Rough figures, taken from calculations and perturbed at random.

With exchange and correlation described by approximate HSE06, the migration barrier (in all three dimensions) for Cu migration by the vacancy mechanism in ZnS (F-43m, zinc-blende, on Zn's site, paired with a vacancy of Zn, charge -2, unpaired electrons: 1) is 0.98 eV.
Within the approximate HSE06 approximation, the migration barrier (in all three dimensions) for Sb hopping between interstitial positions in ZnS (F4̄3m, No. 216, zinc-blende, q = -1) (remark: In r2SCAN a form with the displaced host atom further from the guest, or the host further rearranged, lies up to 0.2 eV below the lowest compact form) takes the value 0.0 eV.
Based on approximate HSE06, the migration barrier (along [0 0 1]) for Cu hopping between interstitial positions in Si₂N₂O (Cmc2₁, No. 36, orthorhombic, q = 0, unpaired electrons: 1) is estimated at 0.50 eV.
Turning to Mo migration by the interstitial mechanism in Ge (Fd-3m, diamond-cubic, charge 0) (remark: At the highest saddle the closed shell isn't the lowest electronic state; If the spin changes on the way, to 2 unpaired electrons, the barrier in r2SCAN in the smaller cell could be as low as 0.80 eV; If the spin changes on the way, to 4 unpaired electrons, the barrier in r2SCAN could be as low as 0.80 eV; If the spin changes on the way, to 4 unpaired electrons, the barrier in HSE06 could be as low as 0.87 eV), the approximate HSE06 migration barrier (in all three dimensions) amounts to about 1.5 eV.
The entry for Ru hopping between interstitial positions in InP (F4̄3m, No. 216, zinc-blende, q = 0, unpaired electrons: 2) records the approximate r²SCAN migration barrier (in all three dimensions) as 0.22 eV.
With exchange and correlation described by approximate r²SCAN, the migration barrier (in all three dimensions) for vacancy-assisted diffusion of substitutional Ca on Cd sites in CdTe (F4̄3m, No. 216, zinc-blende, q = -2) is about 1.2 eV.
With exchange and correlation described by approximate HSE06, the migration barrier (within the (0 0 1) plane) for Ar migration by the interstitial mechanism in SiC (P63mc, 4H, charge 0) (remark: At the highest saddle the closed shell isn't the lowest electronic state) is 2.25 eV.
In the approximate r²SCAN description of Co hopping between interstitial positions in SiC (F4̄3m, No. 216, 3C, q = +1, unpaired electrons: 2), the migration barrier (in all three dimensions) is about 2.0 eV.
With exchange and correlation described by approximate r²SCAN, the migration barrier (in all three dimensions) for He hopping between interstitial positions in Si (Fd3̄m, No. 227, diamond-cubic, q = 0) is about 0.78 eV.
Q: What is the approximate HSE06 migration barrier (in all three dimensions) for vacancy-assisted diffusion of substitutional Ga on Al sites in AlAs (F4̄3m, No. 216, zinc-blende, q = -3)? A: about 1.95 eV.
If you need the migration barrier (within the (0 0 1) plane) for Ti hopping between interstitial positions in YOF (R3̄m, No. 166, rhombohedral, q = +2, unpaired electrons: 2) (remark: 1 of the search's elastic bands or relaxations gave no result, which could hide a lower path; r2SCAN's barrier changed by +0.44 eV from the smaller supercell to the larger, so it may not be converged in the cell's size; In r2SCAN the search met a form with two or more host atoms on other elements' sites, 3.8 eV under the path's top), approximate r²SCAN gives about 4.31 eV.
Approximate r²SCAN puts the migration barrier (in all three dimensions) for Hf migration by the vacancy mechanism in Y2O3 (Ia-3, bixbyite, on Y's site, paired with a vacancy of Y, charge -2) at about 3.61 eV.
For N hopping between interstitial positions in Ag (Fm3̄m, No. 225, fcc), we find the approximate r²SCAN migration barrier (in all three dimensions) to be about 0.39 eV.
With the approximate HSE06 functional, the migration barrier (along [1 0 0]) for Pd hopping between interstitial positions in ordered Hf₀.₅Zr₀.₅O₂ (Pc, No. 7, ordered ferroelectric, q = 0) works out to about 1.1 eV.
The predicted migration barrier (within the (0 0 1) plane) for Al hopping between interstitial positions in WS₂ (P6₃/mmc, No. 194, bulk 2H, q = +1) (remark: r2SCAN's barrier changed by -0.12 eV from the smaller supercell to the larger, so it may not be converged in the cell's size), using approximate r²SCAN, is about 1.34 eV.
For Ca hopping between interstitial positions in ZnTe (F4̄3m, No. 216, zinc-blende, q = +2), approximate HSE06 gives the migration barrier (in all three dimensions) as about 1.3 eV.
In the approximate HSE06 description of Al hopping between interstitial positions in GeO₂ (P3₁21, No. 152, α-quartz, q = +3), the migration barrier (along [0 0 1]) is about 0.31 eV.
Our approximate HSE06 estimate of the migration barrier (in all three dimensions) for Br hopping between interstitial positions in ZnS (F4̄3m, No. 216, zinc-blende, q = +1) is about 0.19 eV.
